1. Ca3Ti on top of ZrO2: ML-r²SCAN (remark: a learned potential made the glass; this method failed a lab check) effective work function 3.55 eV
2. AgBaSbSe3 (space group C2/c), K replacing Ba (K_Ba): ML-r2SCAN+rVV10 with HSE06 band edges (remark: further charges may be stable) acceptor level (0/-1) above E_v 0.08 eV
3. ScAuSn (space group F-43m), Pt on Sn's site: ML-HSE (remark: further charges may be stable) acceptor level (0/-1) above E_v 0.11 eV
4. LaAs (space group P63mc), (10-10) surface: ML-r2SCAN+rVV10 ionization energy 3.91 eV
5. EuLaO4SiTe (space group Pbcm): ML-HSE predicted bandgap 0.66 eV
6. BeI2 (space group P213): ML-PBE0 predicted bandgap 5.69 eV
7. LaRb2ScSe4 (space group P2/m): ML-r²SCAN Tr(κ_L)/3 of the isotopically pure material at 300 K (BTE, r2SCAN functional) 1.82 W/(m K)
8. HgLi2Se4Sn (space group Pmn2_1), Hg monovacancy (V_Hg), in the growth regime where the defect forms most readily: ML-r2SCAN+rVV10 with HSE06 band edges (remark: further charges may be stable) defect formation energy at mid-gap 1.67 eV